orthorhombic LiRaGaP2 (010) (space group Fdd2) by ML-r²SCAN => valence band maximum below the vacuum level 3.25 eV
NaAuGe (space group Pnma), (101) surface by ML-RPBE => H adsorption energy (RPBE) 0.09 eV